Estimated by a model fitted to DFT

| formula | functional | remark | work of separation [J m-2] |
|---|---|---|---|
| Nb (110) coating on B-terminated HfB2 (0001) | estimated r²SCAN+rVV10 | this method has passed no lab check, and failed one on pairs that react | 6.88 |
| Fd-3m ScNi2(110) on Cmc21 ZrGeTe4(010) | estimated r²SCAN+rVV10 | this method failed a lab check: work of separation | 1.85 |
| cubic RbI (110) on top of tetragonal Ba2HfS4 (110) | estimated r²SCAN+rVV10 | - | 0.34 |
| Pt(001) on TaN-ended TaN(11−21) (ε-TaN structure) | estimated r²SCAN+rVV10 | this method has passed no lab check, and failed one on pairs that react | 4.02 |
| fcc Co (110) on top of cubic Sc2O3 (110) | estimated r²SCAN+rVV10 | this method failed a lab check: work of separation | 1.98 |
| hexagonal Re (10-10) on top of tetragonal Cu2HgSiTe4 (110) | estimated r²SCAN+rVV10 | this method failed a lab check: work of separation | 2.51 |
| Fm-3m CaF2(110) on P21/c Pb2O3(100) | estimated r²SCAN+rVV10 | - | 1.06 |
| bcc K (100) on top of B20 PdGa (100) | estimated r²SCAN+rVV10 | - | 1.12 |